Please note that all values here are machine-learned estimates of the indicated method's results, not actual calculations or measurements. Some random noise has been added.

For Y3Si5 (AlB2 type with ordered vacancies) on Ge(110) with N at a site normally held by Ge at the interface (remark: an idealized interface), we find the estimated r2SCAN interface segregation energy (referenced to the dopant inside the semiconductor, negative if the best interface site attracts it) to be -4.3 eV.
Within the estimated HSE06 approximation, the pairing energy (isolated neutral defects minus neutral pair, positive if bound) for a pair of adjacent defects in CaF2 (Fm-3m) comprising Br at a site normally held by F and the F interstitial takes the value -0.42 eV.
For an interface between TaPd2 (relaxed from COD 1523675) and Ge(110) containing interstitial Ta (remark: an idealized interface), the segregation energy (dopant energy at the best interface site minus that inside the semiconductor) expected from estimated r2SCAN is -3.34 eV.
Modelling the vacancy-dopant cluster As2V in Ge after capturing Ti at an interstitial site with estimated HSE06, one finds that the incremental binding energy (separate cluster and interstitial minus the combined complex, all neutral) is about 2.8 eV.
Estimated HSE06 puts the pair stabilization energy (energy saved by combining two neutral defects into a neutral complex) for Ge (Fd-3m) with Be on a host lattice site sitting right next to Bi on the Ge sublattice at 1.8 eV.
If you need the relaxed work of separation (impurity left on the energetically preferred surface) for the interface between Ir(111) and rock salt-type TaN(001) containing 4.2 atoms of C per square nanometre (remark: this method has passed no lab check, and failed one on pairs that react), estimated r2SCAN+rVV10 gives 3.82 J/m2.
Evaluating the relaxed separation work for Ir(111) in contact with GaN(10-10) (wurtzite structure) across an interface containing 14.2 atoms/nm² of P (remark: this method failed its lab check) with estimated r2SCAN+rVV10 gives 1.3 J/m2.
The table lists the estimated HSE06 neutral-pair binding energy (positive when the pair is more stable than its separate neutral parts) for a pair of adjacent defects in Al2O3 (R-3c) comprising a vacancy on the O sublattice and the Cd_Al substitutional defect as 5.2 eV.
In the case of a pair of adjacent defects in SiGe (F-43m) comprising Ca occupying one Ge site and an extra Li atom between lattice sites, the pair stabilization energy (energy saved by combining two neutral defects into a neutral complex) from estimated HSE06 is about 2.03 eV.
The estimated HSE06 prediction for the pair binding energy of Mg substituting for Ge and the C_Si substitutional defect side by side in SiGe, ordered as zinc blende (the real alloy is random) (remark: all defects neutral) is about 1.52 eV.
We consider the nearest-neighbour configuration of a single Zn interstitial and Nb occupying one Si site in SiGe, ordered as zinc blende (the real alloy is random) (remark: all defects neutral), for which the estimated HSE06 defect-pair binding energy is about 2.97 eV.
The estimated r2SCAN number for the impurity-modified work of separation of the Ag(111)/SrO-ended cubic perovskite-type SrTiO3(001) interface after the addition of 5.5 atoms of Zr per square nanometre (remark: not checked against measurements) is about 2.2 J/m².
